Al2CMgTe2 (space group #164) by ML-DD-RSH-CAM => predicted E_gap 1.16 eV
indium vanadate (space group #63), Gd substituting for In by ML-r²SCAN with HSE06 band edges (remark: further charges may be stable; 4f levels left out) => charge-state transition level (+/0) referenced to the VBM 0.67 eV